Estimates, from a fitted model

Columns: ML-estimated energy of formation [eV/atom]; ML-estimated volume per atom V₀ [Å³]
Co1.1875Fe0.0625Ge (space group P213) = -0.20 12.6
Co2N6 (space group P21/c, No. 14) = 0.53 10.6
Tl3Sn = -0.02 28
PSF3 = -2.09 18.5
BaAs2F12 = -2.70 14.8
Sr3Sm10Hg3Se14O7 = -2.39 23
Cs3Re3Si2O16 = -2.16 17.2
K2MoBr6 = -1.32 31
MnBi2S4 = -0.54 24
ScH5CIO4F (space group P212121, No. 19) = -1.55 13.3
Ni2FeSn = -0.19 13.3
Mo1.36Pt0.64 = -0.18 15.3
SmLaO3 (space group P1, No. 1) = -3.77 15.9
SrRu2 = 0.11 19.2
Mn3Mo2 = -0.02 13.5
VFe3O7 = -1.89 11.9
Rb2NaTbCl6 = -2.44 30
Ba2ZnGe2S7 = -1.32 26
Mn1.5084Ni0.481Fe1.0056O4 = -1.83 10.5
HfBr4 = -1.58 33
Sm3Ga2 = -0.58 27
SeTe2Cl12 = -0.58 29
DyCuNi = -0.31 16.9
AgYF4 = -3.32 13.9